| crystal | space group | method | spin polarization of the current [%] |
|---|---|---|---|
| CdRh5Cu2 | I4/mmm | ML-r²SCAN | 9 |
| Cu2Pt9Au | P4/mmm | ML-r²SCAN | 5 |
| Co3Pd3RhAu | I4/m | ML-r²SCAN | 58 |
| MgCoP | P4/nmm | ML-r²SCAN+rVV10 | 37 |